Learned estimates of DFT results for real and hypothetical materials:

Rb2LaCeS4 in P-3m1 by ML-r²SCAN+rVV10 -> predicted E_gap 0.84 eV